Approximate values from a learned model for possibly hypothetical materials (not first-principles results):

monoclinic Mn5In6 (space group No. 12) by ML-r²SCAN -> F_vib(200 K) -8.6 meV atom⁻¹